Surrogate-model predictions for known or invented materials.

According to ML-DFT-r2SCAN, Ca3Au2Ga7 (R-3m) has a cohesive energy with spin-orbit coupling of 3.2 eV/atom.
According to ML-DFT-r2SCAN, Au2Rh5NbTa2N5 (I-4) has a cohesive energy with spin-orbit coupling of 5.9 eV/atom.
At the ML-DFT-r2SCAN level, InLiSbS4 (Imma) shows a cohesive energy with spin-orbit coupling of 3.3 eV/atom.
According to ML-DFT-r2SCAN, La2CoPd3Ge4 (P-3m1) has a cohesive energy with spin-orbit coupling of 4.8 eV/atom.
According to ML-DFT-r2SCAN, Zn2Rh2As (Cmcm) has a cohesive energy with spin-orbit coupling of 3.6 eV/atom.
At the ML-DFT-r2SCAN level, Au3Ti10Y5Ac12 (P-6m2) shows a cohesive energy with spin-orbit coupling of 4.0 eV/atom.
According to ML-DFT-r2SCAN, Ra10Cd5W3Mo2O30 (I4/m) has a cohesive energy with spin-orbit coupling of 5.3 eV/atom.
According to ML-DFT-r2SCAN, Pd2LaSc (Amm2) has a cohesive energy with spin-orbit coupling of 4.9 eV/atom.
According to ML-r²SCAN+rVV10, CsI (Pm-3m) has a cohesive energy with spin-orbit coupling of 2.8 eV/atom.
According to ML-DFT-r2SCAN, Nb3RhP6O24 (R3) has a cohesive energy with spin-orbit coupling of 5.8 eV/atom.
According to ML-DFT-r2SCAN, Mn2Ti (I4/mmm) has a cohesive energy with spin-orbit coupling of 3.8 eV/atom.
At the ML-DFT-r2SCAN level, Y12MgZn4Ge2Pt (P4/mmm) shows a cohesive energy with spin-orbit coupling of 4.0 eV/atom.
At the ML-DFT-r2SCAN level, Pd8Bi2In (P-4m2) shows a cohesive energy with spin-orbit coupling of 3.8 eV/atom.
At the ML-DFT-r2SCAN level, Pd3Pt7 (C2/m) shows a cohesive energy with spin-orbit coupling of 4.9 eV/atom.
At the ML-DFT-r2SCAN level, SrZrN2 (Pna21) shows a cohesive energy with spin-orbit coupling of 5.8 eV/atom.
According to ML-DFT-r2SCAN, ZnCdO2 (Pna2_1) has a cohesive energy with spin-orbit coupling of 3.4 eV/atom.
At the ML-DFT-r2SCAN level, Mg6Sc2Si4TcAu (C222) shows a cohesive energy with spin-orbit coupling of 3.7 eV/atom.
According to ML-DFT-r2SCAN, Co9In3HfSb2Se6 (R-3m) has a cohesive energy with spin-orbit coupling of 3.8 eV/atom.
At the ML-DFT-r2SCAN level, ScTi2B6 (P6/mmm) shows a cohesive energy with spin-orbit coupling of 6.6 eV/atom.
At the ML-DFT-r2SCAN level, Y4BMo9S9Cl8 (C2/m) shows a cohesive energy with spin-orbit coupling of 5.1 eV/atom.
According to ML-r²SCAN+rVV10, RbSb2S4 (P4_32_12) has a cohesive energy with spin-orbit coupling of 3.2 eV/atom.
According to ML-DFT-r2SCAN, LiLaAsH (P4/nmm) has a cohesive energy with spin-orbit coupling of 3.9 eV/atom.
According to ML-DFT-r2SCAN, AlInCu4 (C2/m) has a cohesive energy with spin-orbit coupling of 3.6 eV/atom.
At the ML-DFT-r2SCAN level, As2O5 (Cmmm) shows a cohesive energy with spin-orbit coupling of 4.0 eV/atom.